# Values estimated by a neural network for possibly hypothetical materials (not first-principles results)

ML-r²SCAN run on orthorhombic MgSnAsP [I212121] (remark: without LO-TO splitting) finished: highest phonon wavenumber at q = 0 (without LO–TO splitting) = 339 cm^-1
ML-r²SCAN+U run on RbNa2CrO4 [P21/m] (remark: without LO-TO splitting) finished: highest phonon wavenumber at q = 0 (without LO–TO splitting) = 859 cm^-1